Learned estimates of DFT results for known or invented materials (not first-principles results).

NaY2RuO6 [I422]
functional: ML-r²SCAN
V/N: 12.6 Å³ per atom